## K2NiO2 in I4/mmm
ML-r²SCAN+U and HSE06 results
static dielectric constant κ: 5.99

## CdZn4O5 in I-4m2, Rh on Cd's site
ML-DD-RSH-CAM results
remark: further charges may be stable
ε(+1/0) − Ev: 2.44 eV

## orthorhombic Ta3O4F7 in P212121, No. 19
ML-r²SCAN results
static dielectric constant κ: 15.2

## ScCdMn in P-62m
ML-r²SCAN results
electron-phonon resistivity at 300 K: 69 μΩ·cm

## monoclinic W2Mo7O4S62 in C2, No. 5
ML-HSE06+D3 results
predicted band gap: 2.44 eV

## orthorhombic FrPbF5 in Imma, No. 74
ML-r²SCAN results
CBM effective mass: 0.89 m_0

## Ni(001) on LaPO4(010) (monazite structure)
ML-r²SCAN+rVV10 with HSE06 band edges results
Schottky barrier Φn: 3.55 eV

## orthorhombic CsPrZnTe3 in Cmcm, No. 63
ML-r²SCAN+rVV10 results
hole effective mass mh*: 0.51 m_0

## I4/mmm In(110) on C2/m In2Ge2O7(110)
ML-r²SCAN+rVV10 with HSE06 band edges results
remark: this method failed a lab check
Schottky barrier Φn: 0.12 eV

## rhombohedral AsIr4Zn2Ga in R-3, No. 148
ML-r²SCAN results
K0: 228 GPa

## monolayer GaTe on Sn(100)
ML-r²SCAN+rVV10 with HSE06 band edges results
remark: this method failed a lab check
Schottky barrier Φn: 0.64 eV

## Te0.59Ti0.41 glass
ML-r²SCAN+rVV10 results
remark: a learned potential made the glass
volumetric mass density: 5.21 g/cm3